* AgAu on an a-Al$_{2}$O$_{3}$ substrate: ML-r2SCAN meta-GGA (remark: a learned potential made the glass; this method failed a lab check) Φ$_{m}$,eff 4.4 eV
* β-Al$_{0.25}$In$_{0.25}$Ga$_{1.5}$O$_{3}$/β-In$_{0.5}$Al$_{0.5}$GaO$_{3}$ heterojunction, coherently strained to (010)-oriented β-InGaO$_{3}$: an ML model of a dielectric-dependent hybrid with spin–orbit coupling (remark: this method failed a lab check) valence band lineup (β-Al$_{0.25}$In$_{0.25}$Ga$_{1.5}$O$_{3}$ measured from β-Al$_{0.5}$In$_{0.5}$GaO$_{3}$) -0.1 eV
* Zr$_{6}$C$_{5}$(10-10) slab [P3$_{1}$12]: an ML model of the study of adsorption in HSE06 (starting from r²SCAN's structures) hybrid-DFT (HSE06) adsorption energy for *F -3.0 eV
* TlGaAl$_{2}$Cl$_{8}$ [P-3m1]: ML-r²SCAN+rVV10 effective mass of electrons 1.0 m_0
* Ca$_{9}$AlCo$_{2}$B$_{2}$C [Imm2]: ML-DFT (PBEsol) shear modulus 19 GPa
* Ca(111)/CaZrO$_{3}$(001) interface: ML-r²SCAN+rVV10 (remark: this method failed a lab check) work of separation W$_{sep}$ 1.2 J/m2
* amorphous Si60Al29K6B5 oxynitride with 16% N: ML-r²SCAN+rVV10 (remark: a learned potential made the glass) modulus of elasticity 89 GPa
* amorphous SiO$_{2}$/HfO$_{2}$ with a dipole layer of Yb oxide: ML-r2SCAN meta-GGA (remark: a learned potential made the glass; this method failed a lab check; the HfO2 is largely crystalline) threshold voltage shift ΔV$_{th}$ -0.25 V
* PdS$_{2}$ monolayer/AuAl$_{2}$(111) interface: ML-r²SCAN+rVV10 with HSE06 band edges (remark: this method failed a lab check) n-SBH 0.7 eV
* Ti$_{3}$Ir on an a-ZrO$_{2}$ substrate: ML-r2SCAN meta-GGA (remark: a learned potential made the glass) unrelaxed W$_{sep}$ 4.2 J/m2
* Sr2CdO2Cl2 [C2/m]: ML-HSEsol static ε$_{r}$ 10
* ScVN$_{2}$(10-10) slab [P6$_{3}$/mmc]: ML-RPBE ΔE_H (RPBE) -0.3 eV